Machine-learning estimates, not calculations

[ML-HSE06] bixbyite Y2O3, nitrogen atom at an interstitial site beside lithium at an yttrium site: pair binding energy at total charge +1 = 2.96 eV
[ML-predicted HSE06] monoclinic HfO2, Fe on Hf's site next to interstitial Li: fixed-charge binding energy (q = +1) = 0.39 eV
[estimated HSE06] α-quartz SiO2, substitutional Sc on the Si site adjacent to Sc on the Si sublattice: fixed-charge binding energy (q = -1) = 0.68 eV
[estimated HSE06] 4H-SiC, nearest-neighbor pair of a Ti_Si substitution and an arsenic atom occupying a carbon site: binding energy (positive if they attract) (Fermi level at mid-gap) = 0.46 eV
[estimated HSE06] β-Ga2O3, molybdenum at a gallium site paired with substitutional titanium on the gallium sublattice: binding energy (positive if they attract) (Mo_Ga(+1) + Ti_Ga(+1) → Mo_Ga–Ti_Ga(+2)) = -0.32 eV
[ML-estimated HSE06] wurtzite ZnO (P63mc), complex of the F_i defect and Li on the Zn sublattice at nearest-neighbour separation: fixed-charge binding energy for Li_Zn(-1) + F_i(0) → Li_Zn–F_i(-1) = 0.68 eV
[ML-estimated HSE06] cubic GaAs, Sn at a site normally held by Ga and an interstitial F atom on neighbouring sites: binding energy (positive if they attract) (Sn_Ga(+1) + F_i(-1) → Sn_Ga–F_i(0)) = 0.4 eV
[surrogate HSE06] monoclinic ZrO2, extra Fe atom between lattice sites directly beside As occupying one Zr site: binding energy (positive if they attract) (between neutral defects) = 1.8 eV
[surrogate HSE06] θ-Al2O3, silicon in place of one aluminum atom next to tellurium in place of one oxygen atom: binding energy (positive if they attract) (Fermi level at the conduction band's bottom) = 1.21 eV
[ML-predicted HSE06] 3C-GaP, complex of Cd substituting for Ga and a N interstitial: E_B (neutral) = 1.11 eV
[ML-estimated HSE06] zinc-blende BAs, Nb at a site normally held by B as a nearest neighbour of an extra H atom between lattice sites: binding energy (positive if they attract) (between neutral defects) = 1.45 eV
[estimated HSE06] crystalline InGaZnO4, with Ga and Zn ordered in rows, nearest-neighbour pair of Al substituting for In and Li at a site normally held by Zn: binding energy in the neutral charge state = 0.11 eV